{"formula": "monoclinic Bi1 Ga11 Mg1 O19", "sg": "P2_1, no. 4", "xc": "ML-r2SCAN meta-GGA", "longitudinal speed of sound [km s⁻¹]": 6.53}
{"formula": "monoclinic ordered Rb0.5K0.5GaF4", "sg": "Pc, no. 7", "xc": "ML-r2SCAN meta-GGA", "longitudinal speed of sound [km s⁻¹]": 3.86}
{"formula": "NbSnVO6", "sg": "P42nm", "xc": "ML-r2SCAN+U", "longitudinal speed of sound [km s⁻¹]": 7.71}
{"formula": "tetragonal Cr2 Ge1 O5", "sg": "I4_1/amd, no. 141", "xc": "ML-r2SCAN+U", "longitudinal speed of sound [km s⁻¹]": 8.14}
{"formula": "CdSnGeAsP", "sg": "P21/m", "xc": "ML-r2SCAN+rVV10", "longitudinal speed of sound [km s⁻¹]": 4.00}
{"formula": "tetragonal Ir4 Mg16 Ni8 Pt1 Rh3", "sg": "I4/mmm, no. 139", "xc": "ML-r2SCAN meta-GGA", "longitudinal speed of sound [km s⁻¹]": 5.14}
{"formula": "orthorhombic Ga1 Mg1 Nb4 Zn2", "sg": "Cmmm, no. 65", "xc": "ML-r2SCAN meta-GGA", "longitudinal speed of sound [km s⁻¹]": 5.09}
{"formula": "tetragonal As1 Ba8 Bi3 Pa1 Si3", "sg": "I-4m2, no. 119", "xc": "ML-r2SCAN meta-GGA", "longitudinal speed of sound [km s⁻¹]": 3.10}
{"formula": "tetragonal Ba1 Pt2 Zn2", "sg": "I4/mmm, no. 139", "xc": "ML-r2SCAN meta-GGA", "longitudinal speed of sound [km s⁻¹]": 3.42}
{"formula": "monoclinic C4H14NiN2O10P2", "sg": "P2_1, no. 4", "xc": "ML-r2SCAN+rVV10", "longitudinal speed of sound [km s⁻¹]": 5.31}
{"formula": "monoclinic Pt10 Sc9 Ti3 Zn2", "sg": "C2/m, no. 12", "xc": "ML-r2SCAN meta-GGA", "longitudinal speed of sound [km s⁻¹]": 4.39}
{"formula": "trigonal ordered Sr0.5Ca0.5NiAs", "sg": "P-3m1, no. 164", "xc": "ML-r2SCAN meta-GGA", "longitudinal speed of sound [km s⁻¹]": 4.93}
{"formula": "tetragonal Ag6 Mg1 P1", "sg": "P4/mmm, no. 123", "xc": "ML-r2SCAN meta-GGA", "longitudinal speed of sound [km s⁻¹]": 3.73}
{"formula": "Mg2Pd2Zn3", "sg": "C2/m", "xc": "ML-r2SCAN meta-GGA", "longitudinal speed of sound [km s⁻¹]": 4.43}
{"formula": "trigonal Al1 O6 Sc1 Te1", "sg": "P-31c, no. 163", "xc": "ML-r2SCAN meta-GGA", "longitudinal speed of sound [km s⁻¹]": 7.99}
{"formula": "monoclinic Fe2 O12 Sr1 Te4", "sg": "P2/c, no. 13", "xc": "ML-r2SCAN+U", "longitudinal speed of sound [km s⁻¹]": 4.23}